A fitted model's guesses

ML-r2SCAN run on BaIr₂Ga₂ (I4/mmm, No. 139) finished: small-sphere absorption in water over the 400–700 nm range = 16.1 μm²/μm³
ML-r2SCAN run on Ba₃Pd₈Au (R3m, No. 160) finished: small-sphere absorption in water over the 400–700 nm range = 15.8 μm²/μm³
ML-r2SCAN run on Cu₂Al₅ (C2/c, No. 15) finished: small-sphere absorption in water over the 400–700 nm range = 6.56 μm²/μm³
ML-r2SCAN run on CaCu4Si8 (I4/mmm) finished: small-sphere absorption in water over the 400–700 nm range = 9.6 μm²/μm³
ML-r2SCAN run on Ba₂Rh₅In (I4/mmm, No. 139) finished: small-sphere absorption in water over the 400–700 nm range = 18.0 μm²/μm³
ML-r2SCAN run on Pt6Bi2P (C2/m) finished: small-sphere absorption in water over the 400–700 nm range = 11.8 μm²/μm³
ML-r2SCAN run on NiMoScGa (Pmmm, No. 47) finished: small-sphere absorption in water over the 400–700 nm range = 13.3 μm²/μm³
ML-r2SCAN run on LaRhMn₆ (P4/mmm, No. 123) finished: small-sphere absorption in water over the 400–700 nm range = 15.0 μm²/μm³
ML-r2SCAN run on ZrZn₂In (Cmcm, No. 63) finished: small-sphere absorption in water over the 400–700 nm range = 12.5 μm²/μm³
ML-r2SCAN run on Pt₂Cu (I4/mmm, No. 139) finished: small-sphere absorption in water over the 400–700 nm range = 15.1 μm²/μm³
ML-r2SCAN run on Fe₂In₂B (Immm, No. 71) finished: small-sphere absorption in water over the 400–700 nm range = 12.4 μm²/μm³
ML-r2SCAN run on PaSb (Fm3̄m, No. 225) finished: small-sphere absorption in water over the 400–700 nm range = 10.7 μm²/μm³
ML-r2SCAN run on MnNbRu2 (P4/mmm) finished: small-sphere absorption in water over the 400–700 nm range = 6.99 μm²/μm³
ML-r2SCAN run on La3Rh2TcSn3 (P-62m) finished: small-sphere absorption in water over the 400–700 nm range = 12.6 μm²/μm³
ML-r2SCAN run on PtSi2P3 (Imm2) finished: small-sphere absorption in water over the 400–700 nm range = 6.80 μm²/μm³
ML-r2SCAN run on TaNb₃Ni₂ (Fmm2, No. 42) finished: small-sphere absorption in water over the 400–700 nm range = 11.8 μm²/μm³
ML-r2SCAN run on Y₅RuCu₄ (P4/mmm, No. 123) finished: small-sphere absorption in water over the 400–700 nm range = 25.1 μm²/μm³
ML-r2SCAN+rVV10 run on La₁₅Lu₅Se₂O₃ (Pm3̄m, No. 221) finished: small-sphere absorption in water over the 400–700 nm range = 23.8 μm²/μm³
ML-r2SCAN run on Mg₂ScFe₃As₄ (P4̄m2, No. 115) finished: small-sphere absorption in water over the 400–700 nm range = 13.1 μm²/μm³
ML-r2SCAN run on RhZn₂Al₆ (P4/mmm, No. 123) finished: small-sphere absorption in water over the 400–700 nm range = 7.96 μm²/μm³
ML-r2SCAN run on Mg₁₇Al₁₁Pb (Cm, No. 8) finished: small-sphere absorption in water over the 400–700 nm range = 5.93 μm²/μm³
ML-r2SCAN run on V₂CrCo₃Ga₂ (Pn3̄m, No. 224) finished: small-sphere absorption in water over the 400–700 nm range = 6.95 μm²/μm³
ML-r2SCAN run on Ti₂FeNi₆Pt₆Rh (Pmm2, No. 25) finished: small-sphere absorption in water over the 400–700 nm range = 9.7 μm²/μm³
ML-r2SCAN run on CrSi₈Sn₃Pd₁₂ (P6̄2m, No. 189) finished: small-sphere absorption in water over the 400–700 nm range = 14.9 μm²/μm³